These calculated values have been blurred a little, so none is exact.

Next is a (10-14) grain boundary in Ru with a vacancy at the tight site, where approximate r2SCAN meta-GGA puts the grain boundary segregation energy per defect at -1.8 eV.
If approximate HSE06 hybrid DFT is used for an Y-for-Al substitution complexed with a Zn-for-Al substitution in alpha-Al2O3, the resulting pair binding energy for neutral pair from neutral constituents (positive if bound) is about 0.4 eV.
The pair binding energy for Ge_{La}′ + Vac_{La}′′′ -> (Ge_{La}-Vac_{La})′′′′ (positive if bound) for Ge on La's site next to a vacancy of La in hexagonal La2O3 (P-3m1) (remark: the host may rearrange around Ge_La–v_La(-4); Ge_La–v_La(-4) may not be converged; Ge_La–v_La can rearrange into a lower defect), according to approximate r2SCAN meta-GGA, is about -0.20 eV.
For the a-LaPO4/4H-SiC heterojunction (remark: a learned potential made the glass; this method failed a lab check: barrier for electrons), the conduction band offset (CBO, LaPO4 minus 4H-SiC) expected from approximate r²SCAN with hybrid band edges is 2.6 eV.
The ΔE_seg (bulk Ge → interface) that approximate HSE06 hybrid DFT assigns to the F interstitial at the interface between GaAs and the Ge(110) substrate (1.46·10¹⁴ at./cm²) is about -0.29 eV.
Result for C migration by the vacancy mechanism in GeO2 (P42/mnm, rutile, on O's site, paired with a vacancy of O, charge 0, unpaired electrons: 2) (remark: In HSE06 the form with 0 unpaired electrons is 0.08 eV lower, and its own barrier is 2.84 eV), approximate HSE06 hybrid DFT level, peak energy of the highest guest-atom jump: 2.83 eV.
Approximate r²SCAN+rVV10 predicts the interfacial work of separation for cubic beryllium sulfide (110) grown on cubic ScNiBi(110) to be about 0.70 J/m².
Modelling Ag on Cd's site next to P on Te's site in zinc-blende CdTe (F-43m) with approximate r2SCAN meta-GGA, one finds that the (-2/-1) CTL above the VBM is about 1.1 eV.
In approximate r²SCAN+rVV10 with HSE06 band edges, the conduction band offset ΔEc (positive if lower in K2O) associated with cubic potassium oxide (111) with a tetragonal AlGaAs2(100) [zincblende (110)] overlayer is -2.42 eV.
The approximate r²SCAN+rVV10 with HSE06 band edges value of the conduction band offset ΔEc (positive if lower in SrZrN2) for rhombohedral SrZrN2(10-14) with a monoclinic Cu2SiS3(010) overlayer is 1.31 eV.
Note on the Ge/Si(001) heterojunction with Zn on an interfacial Ge or Si site (1.69·10¹⁴ at./cm²): relative energy ΔE (Si site, Si atomic layer 6, main interface site = 0) with approximate r2SCAN meta-GGA is about 0.76 eV.
For Pt3Sn(111) deposited on tantalum(V) nitride (110), approximate r²SCAN+rVV10 with HSE06 band edges gives the φBn as 0.94 eV.
The approximate HSE06 hybrid DFT functional places the E(dopant in In0.25Ga0.75As) − E(dopant in GaAs) for the C-on-As substitutional defect at the interface of In0.25Ga0.75As on (001)-oriented GaAs (1.56·10¹⁴ at./cm²) at about -0.1 eV.
For Se in place of Ge or Si at the interface of Si0.75Ge0.25 on Si(110) (1.19×10¹⁴ per cm²) (remark: the alloy is an ordered stand-in), approximate HSE06 hybrid DFT gives the ΔE (substituting for Ge in Si0.75Ge0.25 atomic layer 2, relative to the main interface site) as about 0.0 eV.
Approximate r²SCAN+rVV10 with HSE06 band edges puts the φBp for a cubic TiW(110) [bcc (110)] contact to tetragonal lanthanum oxytelluride (103) (remark: this method failed a lab check: a barrier's change between two metals on one substrate) at about 1.3 eV.
For reference, the approximate r2SCAN meta-GGA segregation energy at the most favorable site for the Zn impurity in Ti at T = 750 K is -0.60 eV.
The value we adopt for the approximate r2SCAN meta-GGA segregation energy from bulk GaN of the Sc-on-Al or Sc-on-Ga substitutional defect at the interface of Al0.25Ga0.75N on (0001) GaN (0.95·10¹⁴ at./cm²) is about -0.10 eV.
